# ML estimates for real and hypothetical materials

When AgSm3GeS7 (P6_3) is calculated with ML-DFT-r2SCAN, the energy separation to the next conduction band is 0.37 eV.